Estimates, from a fitted model

For each compound: ML-estimated bulk modulus B [GPa]; ML-estimated thermal conductivity λ [W/mK]; ML-estimated atomic volume [Å³]; ML-estimated Debye temperature θ_D [kelvin]; ML-estimated modulus of elasticity [GPa]
CaTlF<sub>3</sub>: 49 1.38 17.35 263 62
Ca<sub>3</sub>As<sub>2</sub> (Ia-3): 44 3.13 29.2 289 56
Zn<sub>8</sub>Gd<sub>5</sub>: 58 12.1 21.5 240 78
TbBe6 (Pm-3m): 100 39.3 11.15 713 208
FeMn<sub>2</sub> (P6<sub>3</sub>/mmc): 140 11.3 12.00 449 214
Ga<sub>2</sub>CoTe<sub>4</sub>: 37 2.87 28.3 206 51
Ge<sub>2</sub>Rh: 150 15.2 15.90 340 154
Li6Sn2O7: 90 5.2 9.92 565 146
Mn<sub>0.75</sub>Mg<sub>2.25</sub>As: 61 2.15 19.04 352 92
Mn<sub>4</sub>La<sub>2</sub>O<sub>7</sub>: 120 2.62 13.22 411 135
Zn<sub>66</sub>Er: 73 77 15.29 347 116
GdH6ClO4: 41 1.60 10.39 340 45.6
Al<sub>2</sub>Bi<sub>4</sub>O<sub>9</sub> (P2<sub>1</sub>/c): 77 1.91 14.31 315 108
ZrP<sub>2</sub>O<sub>6</sub>F<sub>2</sub>: 33 3.97 13.66 397 78
Si0.095Ge0.855Se: 30 1.07 24.5 205 39.3
ErNi4Cd0.97Sn0.03: 140 24.5 14.31 321 161
ReGa<sub>4</sub>Nd<sub>3</sub>La<sub>4</sub>O<sub>20</sub>: 130 1.92 13.62 389 137
Ge0.96Mn0.05Te: 37 1.71 27.0 214 54
Cu<sub>2</sub>P<sub>2</sub>Au: 100 11.4 15.54 252 99
Ir<sub>5</sub>Cu: 300 91 13.84 376 409
Ru<sub>2</sub>KAs<sub>2</sub>: 44 12.3 20.9 226 68
P3Ti2Ga3: 100 16.1 16.91 443 161
ZnSrSeO: 65 2.43 20.7 286 78
AsNO: 39 11.8 14.89 344 67
Rh<sub>3</sub>Fe: 230 48.4 13.44 432 311
MgRu<sub>3.6</sub>Fe<sub>0.4</sub>Si<sub>12</sub>: 160 5.9 14.29 567 227
YbPt<sub>0.05</sub>Rh<sub>1.95</sub>Si<sub>2</sub>: 180 24.2 15.85 335 189
PtSb<sub>2</sub>S<sub>4</sub> (Pnma): 33 2.10 22.6 200 41.5
MgP<sub>2</sub>: 51 7.2 22.4 412 68
Ta<sub>0.4</sub>Nb<sub>0.6</sub>Cl<sub>5</sub> (C2/m): 12 0.91 26.4 163 20.1
V<sub>3</sub>La<sub>5</sub>S<sub>6</sub>O<sub>7</sub>: 100 1.62 16.67 338 115
Fe<sub>3</sub>O: 150 9.9 11.06 329 127